Surrogate-model predictions for possibly hypothetical materials.

1L-MoSSe (Se side down)/hafnium ditelluride interface | ML-r2SCAN+rVV10 with HSE06 band edges (remark: this method failed a lab check) | Ec − EF at the interface: 1.21 eV
amorphous Ag34Te40S26 | ML-r2SCAN with HSE06's shift (remark: a learned potential made the glass; this method failed a lab check) | estimated Tauc gap: 0.54 eV
tantalum hemicarbide/germanium(111) | ML-r2SCAN with HSE06 band edges (remark: this method failed a lab check) | Ec − EF at the interface: 0.52 eV
triclinic La3Mg2Al8Ga9Sn3S35 (space group #2) | ML-r2SCAN | modulus of elasticity in shear: 24.1 GPa
orthorhombic YTi4N6 (space group #63) | ML-r2SCAN, quasi-harmonic to first order | average linear CTE at 300 K (r2SCAN): 7.5 ×10⁻⁶ K⁻¹
amorphous Si0.37Al0.37Sr0.15Y0.11O1.315N0.197 | an ML model of a learned potential | density: 3.29 g/cm³
monoclinic LaHfCuAs3 (space group #11), (001)-oriented surface | ML-RPBE | RPBE adsorption energy of H: -0.03 eV
monoclinic CuAl(SO4)2 (space group #12) | ML-r2SCAN | hole effective mass mp*: 16.4 m_0